Properties predicted by machine learning for real and hypothetical materials (not calculations)

We ran ML-r2SCAN+rVV10 on Pd(001) on N-ended Ta2N(11−21) (ε-Fe2N structure) (remark: this method failed a lab check) and found that its interfacial work of adhesion (bounded above by 2γ of the metal) is 3.25 J/m2.